Predictions of a model fitted to DFT for real and hypothetical materials (not simulated directly)

K6Ru2Sc9 (P2/m) by ML-r2SCAN → lead of parallel spins over the best other order -4 meV per magnetic atom
CuCdPtO4 (Pm) by ML-r2SCAN → hole mass (along c) 3.6 m_e